Predictions of a model fitted to DFT for possibly hypothetical materials (not simulated directly):

ML-r2SCAN+U run on triclinic Li5Ni6O9 [P1] finished: heat of formation = -1.5 eV/atom
ML-r2SCAN+U run on monoclinic TlHf2O4 [C2/c] finished: heat of formation = -3.1 eV/atom
ML-DFT (r2SCAN) run on orthorhombic Cu3Ga [Pmmn] finished: heat of formation = -0.1 eV/atom
ML-DFT (r2SCAN) run on orthorhombic SrAlNi6Au5 [Cmmm] finished: heat of formation = -0.2 eV/atom
ML-DFT (r2SCAN) run on trigonal Na2VAgH6 [P-3m1] finished: heat of formation = -0.2 eV/atom
ML-DFT (r2SCAN) run on orthorhombic W5Si [Cmmm] finished: heat of formation = 0.0 eV/atom
ML-DFT (r2SCAN) run on orthorhombic Fe3Co7SnSb24 [P21212] finished: heat of formation = 0.0 eV/atom
ML-r2SCAN+U+rVV10 run on monoclinic Ni3HfO5 [P21/c] finished: heat of formation = -2.1 eV/atom
ML-DFT (r2SCAN) run on orthorhombic strontium chromate(VI) [Ima2] finished: heat of formation = -2.5 eV/atom
ML-r2SCAN+rVV10 run on triclinic MgAuInSe3 [P1] finished: heat of formation = -0.7 eV/atom
ML-DFT (r2SCAN) run on monoclinic K3Na2ReO6 [C2/m] finished: heat of formation = -1.9 eV/atom
ML-DFT (r2SCAN) run on hexagonal Hf2V3C4 [P63/mmc] finished: heat of formation = -0.7 eV/atom
ML-DFT (r2SCAN) run on triclinic C6H4BaN2O5 [P-1] finished: heat of formation = -0.8 eV/atom
ML-r2SCAN+rVV10 run on hexagonal AcHTe [P-6m2] finished: heat of formation = -1.5 eV/atom
ML-hybrid DFT (HSE06) run on tetragonal AgBSiTe4 [I-4] finished: heat of formation = 0.0 eV/atom
ML-DFT (r2SCAN) run on orthorhombic Sr4Ga3Ge [Amm2] finished: heat of formation = -0.6 eV/atom
ML-DFT (r2SCAN) run on Ce2SmN3 [Immm] finished: heat of formation = -1.7 eV/atom
ML-r2SCAN+rVV10 run on orthorhombic ordered YTe0.8S0.2 [Cmce] finished: heat of formation = -1.7 eV/atom
ML-r2SCAN+rVV10 run on rhombohedral Rb2Ba3Au18 [R-3m] finished: heat of formation = -0.4 eV/atom
ML-r2SCAN+rVV10 run on Ba2(O2)F2 [P21] finished: heat of formation = -3.1 eV/atom
ML-DFT (r2SCAN) run on monoclinic La3PdP [C2/m] finished: heat of formation = -1.0 eV/atom
ML-DFT (r2SCAN) run on tetragonal Nb2MoGe2 [P4/mbm] finished: heat of formation = -0.3 eV/atom
ML-DFT (r2SCAN) run on monoclinic Ru7Fe3 [C2/m] finished: heat of formation = 0.1 eV/atom
ML-DFT (r2SCAN) run on hexagonal HoBeSi [P63/mmc] finished: heat of formation = -0.7 eV/atom